Compound & Symmetry & Case & Theory & Four phonon percent of heat carrying phonons scattering \\
\hline
MgSeAsP & I212121 & at 300 K & ML-r²SCAN+rVV10 & 8.1 \\
monoclinic iron zinc fluoride (FeZn$_2$F$_6$) & P2$_1$/c & at 300 K & ML-r2SCAN & 11.8 \\
orthorhombic Ba1 Cu1 Se1 Te2 Y1 & Cmcm & at 300 K & ML-r²SCAN+rVV10 & 9.4 \\
trigonal Hf2 N2 Se1 & P-3m1 & at 300 K & ML-r2SCAN & 6.5 \\
orthorhombic Ge1 Mg1 P1 Sb1 & I2$_1$2$_1$2$_1$ & at 300 K & ML-r²SCAN+rVV10 & 9.4 \\
weberite-type Na$_2$Te$_2$O$_7$ & - & at 300 K & ML-r2SCAN & 20.5 \\
Ca2CrNO6 & Fm-3m & at 300 K & ML-r²SCAN+U & 28.0 \\
rhombohedral rubidium beryllium borate fluoride (RbBe$_2$(BO$_3$)F$_2$) & R32 & at 300 K & ML-r2SCAN & 20.7 \\
triclinic yttrium gallium borate (YGa$_3$(BO$_3$)$_4$) & P-1 & at 300 K & ML-r2SCAN & 6.7 \\
orthorhombic lanthanum tin sulfide (La$_2$SnS$_4$) & Pnma & at 300 K & ML-r²SCAN+rVV10 & 15.7 \\
monoclinic Ge1 In2 Mg3 O8 & C2/c & at 300 K & ML-r2SCAN & 2.96 \\
monoclinic indium yttrium selenide (InY$_3$Se$_6$) & P2$_1$/m & at 300 K & ML-r²SCAN+rVV10 & 9.2 \\